Estimates, from a fitted model

For each compound: ML-estimated average volume per atom [Å³]; ML-estimated bulk modulus [GPa]; ML-estimated polycrystalline shear modulus [GPa]; ML-estimated thermal conductivity λ [W/(m K)]
Au3Al4, 17.48 115 39.9 47
GaCu, 14.09 106 49.2 69
YbAgTe2, 28.2 48.1 18.8 0.80
K7I3O2, 32.1 18.1 10.2 0.9
K3La0.99Ce0.01V2O8, 16.73 46.6 22.0 1.8
SrNb2Cd3H2O10, 12.38 103 41.2 1.3
LiMg2Co4, 13.95 89 41.7 22
tetragonal Ca6Cu3N5 (P42mc), 16.76 84 40.3 4.0
Cs2H9C6S4NO2, 14.98 10.8 5.2 1.0
MgAl2Ir, 15.52 132 70 39
Nb2NiO5, 11.45 162 63 2.6
KPrZr2Te8O24, 15.64 41.8 28.5 1.3
Cd5Hg6Se4S19, 23.0 45.1 18.5 0.8
KHCS2O4Br2, 18.67 13.1 7.0 1.0
Ce4InAsS9, 24.0 57 26.7 0.9
Cs4Zn2PdF12, 17.91 32.2 15.2 1.0